ML-r2SCAN meta-GGA predicts that YNbZnAu (Pm, No. 6) has a figure of merit ρλ along the optimal transport axis of 14.5 ×10⁻¹⁶ Ω m².